| crystal | symmetry | case | theory | remark | result |
|---|---|---|---|---|---|
| Ca8ZrTi15O40 | Cm | (130) surface, from the bulk band edges | ML-hybrid DFT (HSE06) | - | ionization potential 7.63 eV |
| RuSiO(PO4) | Pna21 | (010) surface | ML-DFT (r2SCAN) | - | ionization potential 6.05 eV |
| CdMgO2 | Cm, No. 8 | dysprosium substitutional on cadmium | ML-hybrid DFT (HSE06) | further charges may be stable; 4f levels left out | transition level above valence band (+1/0) 2.36 eV |
| PdSn on top of amorphous HfO2 | - | - | ML-DFT (r2SCAN) | a learned potential made the glass; this method failed a lab check | effective work function 4.41 eV |
| GaAu8Ag2 | C2/m, No. 12 | - | ML-DFT (r2SCAN) | - | formation energy -0.05 eV per atom |
| stack of two NiC4N2H8O4 monolayers | - | - | ML-r2SCAN+rVV10 | this method failed a lab check | work of separation 0.549 J/m² |
| monocalcium gallate (CaGa2O4) | P63, No. 173 | neutral calcium vacancy, in the calcium-rich limit | ML-DFT (r2SCAN) | - | formation energy 10.50 eV |
| Rh(110) [Fm-3m] contact on LaYO3(100) [Pnma] | - | - | ML-r2SCAN+rVV10 with HSE06 band edges | this method failed a lab check | electron barrier 3.30 eV |
| Pb2ZnCaCs4 | C2/m, No. 12 | - | ML-DFT (r2SCAN) | - | hole mass 1.61 m_e |
| interface of Al0.4375In0.5625As with In0.5625Al0.25Ga0.1875As (substrate: InP(001)) | - | - | ML-HSE06 + spin-orbit coupling | this method failed a lab check | hole barrier from the first layer into the second -0.10 eV |
| Au4SnCa2Ge3 | P-4m2, No. 115 | - | ML-DFT (r2SCAN) | - | bulk modulus 82 GPa |
| (Sm,Sr)Ox-inserted amorphous SiO2/HfO2 (inserted cations: 50% Sm, 50% Sr) | - | - | ML-DFT (r2SCAN) | a learned potential made the glass; this method failed a lab check; the HfO2 is largely crystalline | threshold shift -0.892 V |
| Hf2Pd/InP(100) | - | - | ML-r2SCAN with HSE06 band edges | this method failed a lab check | electron barrier 0.28 eV |
| CuYO2 | R-3m, No. 166 | interstitial hydrogen | ML-hybrid DFT (HSE06) | further charges may be stable | transition level above valence band (+1/0) 1.51 eV |
| a-La0.16Au0.08P0.05N0.71 | - | - | ML-DFT (r2SCAN) | a learned potential made the glass | formation energy -0.80 eV/atom |
| largely disordered Be3W on amorphous ZrO2 | - | - | ML-DFT (r2SCAN) | a learned potential made the glass | unrelaxed work of separation 3.63 J/m² |